# ML estimates for possibly hypothetical materials (not first-principles results)

Calculations on Cs2TlBiS3 (P-1) with ML-r2SCAN+rVV10 yield a conduction-band density-of-states effective mass of 1.9 mₑ.
Calculations on C6H10TmN3O11P2 (C2/c) with ML-r2SCAN+rVV10 yield a conduction-band density-of-states effective mass of 10 mₑ.
Calculations on C13H10Cl2FNO (P-1) with ML-r2SCAN+rVV10 yield a conduction-band density-of-states effective mass of 6 mₑ.
With ML-DFT (r2SCAN), we obtain for GdCa3As3 (P-1) a conduction-band density-of-states effective mass of 1.8 mₑ.
Calculations on TlCaFe2Si4O12 (P1) with ML-r2SCAN+U yield a conduction-band density-of-states effective mass of 8 mₑ.
With ML-r2SCAN+rVV10, we obtain for Ge6H13C3ClO4 (P-1) a conduction-band density-of-states effective mass of 3 mₑ.
With ML-r2SCAN+U, we obtain for Mg14NiVO16 (Pmmm) a conduction-band density-of-states effective mass of 13 mₑ.
Calculations on Y(NH3)2Br3 (P-1) with ML-r2SCAN+rVV10 yield a conduction-band density-of-states effective mass of 3 mₑ.
With ML-r2SCAN+U, we obtain for ScInCrF6 (C2) a conduction-band density-of-states effective mass of 5 mₑ.
Calculations on Ba2PtSbO6 (C2/m) with ML-DFT (r2SCAN) yield a conduction-band density-of-states effective mass of 9 mₑ.
Calculations on MgP2O7 (P-1) with ML-r2SCAN+U yield a conduction-band density-of-states effective mass of 8 mₑ.
Calculations on TlHf3N5 (P212121) with ML-r2SCAN+rVV10 yield a conduction-band density-of-states effective mass of 1.1 mₑ.
Calculations on CsRbCrCoS4 (Pca21) with ML-r2SCAN+rVV10 yield a conduction-band density-of-states effective mass of 8 mₑ.
With ML-DFT (r2SCAN), we obtain for Ce3Fe2TcO10 (Cmm2) a conduction-band density-of-states effective mass of 14 mₑ.
Calculations on ScZn3BiSe6 (R3m) with ML-r2SCAN+rVV10 yield a conduction-band density-of-states effective mass of 1.3 mₑ.
With ML-r2SCAN+U, we obtain for Cd2SF2 (C2/c) a conduction-band density-of-states effective mass of 0.3 mₑ.
Calculations on C6H6Au2N4Sn (C2/c) with ML-r2SCAN+rVV10 yield a conduction-band density-of-states effective mass of 1.2 mₑ.
Calculations on CsP2IO8 (C2/m) with ML-DFT (r2SCAN) yield a conduction-band density-of-states effective mass of 3 mₑ.
With ML-DFT (r2SCAN), we obtain for CsGe2AtO8 (C2/m) a conduction-band density-of-states effective mass of 1.1 mₑ.
Calculations on SrMgZnO2F2 (I4/mmm) with ML-DFT (r2SCAN) yield a conduction-band density-of-states effective mass of 0.5 mₑ.
With ML-r2SCAN+rVV10, we obtain for BaAg2SiS4 (I-42m) a conduction-band density-of-states effective mass of 0.3 mₑ.
With ML-DFT (r2SCAN), we obtain for PuMnF6 (Fm-3m) a conduction-band density-of-states effective mass of 16 mₑ.
Calculations on C6H9ClBr4O5 (P-1) with ML-r2SCAN+rVV10 yield a conduction-band density-of-states effective mass of 7 mₑ.
With ML-r2SCAN+rVV10, we obtain for PdO4Ge2H6Br2 (P21/c) a conduction-band density-of-states effective mass of 8 mₑ.